Rough figures, taken from calculations and perturbed at random

ZrSiO4 (I41/amd), interstitial helium diffusion, zircon-type, charge 0 by approximate r2SCAN => migration barrier (along [0 0 1]) 0.24 eV
C, vacancy-assisted Sb on C sites (with V_C), q = -1, diamond-cubic by approximate r2SCAN (remark: r2SCAN's barrier changed by -0.91 eV from the smaller supercell to the larger, so it may not be converged in the cell's size) => energy barrier for diffusion (excluding formation) (in all three dimensions) 10.23 eV
Y3Al5O12 (Ia-3d), migration of interstitial S, garnet, charge -2 by approximate r2SCAN (remark: r2SCAN's barrier changed by +0.52 eV from the smaller supercell to the larger, so it may not be converged in the cell's size; In r2SCAN a form with the displaced host atom further from the guest, or the host further rearranged, lies up to 0.4 eV below the lowest compact form) => kinetic barrier to long-range diffusion (along [1 -1 -1]) 2.31 eV
Ga2O3, +2 state of mobile interstitial Pt, β-phase by approximate r2SCAN => kinetic barrier to long-range diffusion (along [0 1 0]) 0.78 eV
SiC (F-43m), hydrogen migration by the interstitial mechanism, 3C, charge +1 by approximate HSE06 => kinetic barrier to long-range diffusion (in all three dimensions) 0.39 eV
MoS2, interstitially diffusing Ge in the 0 charge state, bulk 2H by approximate r2SCAN (remark: r2SCAN's barrier changed by -0.16 eV from the smaller supercell to the larger, so it may not be converged in the cell's size) => kinetic barrier to long-range diffusion (within the (0 0 1) plane) 0.44 eV
zinc-blende BAs, Ru atom at an interstitial site carrying total charge 0, unpaired electrons: 2 by approximate r2SCAN => migration barrier (in all three dimensions) 2.08 eV
rutile GeO2, mobile interstitial F with charge -1 by approximate r2SCAN => rate-limiting migration barrier (along [0 0 1]) 0.11 eV
GaAs, Fe_Ga + V_Ga complex in charge state -3, zinc-blende, unpaired electrons: 5 by approximate HSE06 => migration enthalpy (in all three dimensions) 1.62 eV
Ge (Fd-3m), carbon hopping via vacancies, diamond-cubic, on Ge's site, paired with a vacancy of Ge, charge 0 by approximate r2SCAN (remark: The final single points moved r2SCAN's barrier by -0.16 eV, so it depends on the k-points, or on which electronic state a run finds; At the lowest form or the saddle a carrier is only weakly bound, and spreads over much of the supercell) => migration barrier (in all three dimensions) 2.57 eV
TiN (Fm-3m), H on interstitial sites, rock-salt by approximate r2SCAN => diffusion barrier (in all three dimensions) 0.98 eV
YF3, +2 state of mobile interstitial Ti, orthorhombic, unpaired electrons: 2 by approximate r2SCAN => hopping barrier for long-range diffusion (along [0 1 0]) 1.14 eV
Si2N2O (Cmc21), Mo on interstitial sites carrying total charge +2, orthorhombic, unpaired electrons: 4 by approximate r2SCAN => hopping barrier for long-range diffusion (along [0 0 1]) 0.5 eV
GaP (F-43m), interstitial C diffusion, zinc-blende, charge 0 by approximate r2SCAN => rate-limiting migration barrier (in all three dimensions) 1.14 eV
InP, Sn_i carrying total charge +2, zinc-blende by approximate r2SCAN => hopping barrier for long-range diffusion (in all three dimensions) 1.02 eV
MgO, interstitial Cr atoms carrying total charge +3, rock-salt, unpaired electrons: 3 by approximate HSE06 (remark: 1 of the search's elastic bands or relaxations gave no result, which could hide a lower path; In r2SCAN a form with the displaced host atom further from the guest, or the host further rearranged, lies up to 0.8 eV below the lowest compact form) => hopping barrier for long-range diffusion (in all three dimensions) 1.46 eV
La2O3, Sn interstitial with charge 0, hexagonal by approximate r2SCAN => migration barrier (within the (0 0 1) plane) 0.79 eV
Ru, Ge_Ru + V_Ru complex, hcp by approximate r2SCAN => energy barrier for diffusion (excluding formation) (in all three dimensions) 2.23 eV
fluorite CaF2, Na in interstitial configuration [+1] by approximate r2SCAN => migration barrier (in all three dimensions) 2.54 eV
rutile SnO2, Y(Sn) diffusing via V(Sn), q = -5 by approximate r2SCAN (remark: r2SCAN's barrier changed by -0.40 eV from the smaller supercell to the larger, so it may not be converged in the cell's size; The guest and the vacancy have formal charges of one sign, so they may repel, and be kept together only by the definition) => migration enthalpy (in all three dimensions) 2.26 eV
TiO2, interstitial Co atom in charge state +3, anatase, unpaired electrons: 2 by approximate HSE06 => hopping barrier for long-range diffusion (in all three dimensions) 0.88 eV
α-Al2O3, Ru atom at an interstitial site with charge +2 by approximate r2SCAN (remark: At the highest saddle the closed shell isn't the lowest electronic state) => hopping barrier for long-range diffusion (along [0 0 1]) 5.13 eV
SiGe, ordered as zinc blende (the real alloy is random), Mg atom at an interstitial site [+2] by approximate HSE06 => energy barrier for diffusion (excluding formation) (in all three dimensions) 1.24 eV
AlAs (F-43m), Se migration by the vacancy mechanism, zinc-blende, on As's site, paired with a vacancy of As, charge +2 by approximate r2SCAN (remark: The guest and the vacancy have formal charges of one sign, so they may repel, and be kept together only by the definition) => migration enthalpy (in all three dimensions) 2.32 eV
WS2 (P63/mmc), Ni_i(0), bulk 2H by approximate r2SCAN => kinetic barrier to long-range diffusion (within the (0 0 1) plane) 0.97 eV
GaSb (F-43m), diffusing Si interstitials [+2], zinc-blende by approximate r2SCAN => energy barrier for diffusion (excluding formation) (in all three dimensions) 0.77 eV
wurtzite BeO, Na substituting Be and migrating via a Be vacancy carrying total charge -3 by approximate HSE06 (remark: The guest and the vacancy have formal charges of one sign, so they may repel, and be kept together only by the definition) => migration enthalpy (within the (0 0 1) plane) 1.93 eV
polar orthorhombic HfO2, interstitially diffusing W in the +2 charge state by approximate HSE06 => rate-limiting migration barrier (along [1 0 0]) 3.13 eV
monoclinic ZrO2, mobile interstitial C [+4] by approximate HSE06 => energy barrier for diffusion (excluding formation) (along [0 0 1]) 0.63 eV
LaAlO3 (R-3c), migration of interstitial titanium, rhombohedral, charge +4 by approximate r2SCAN (remark: In r2SCAN a form with the displaced host atom further from the guest, or the host further rearranged, lies up to 0.3 eV below the lowest compact form) => migration barrier (in all three dimensions) 2.21 eV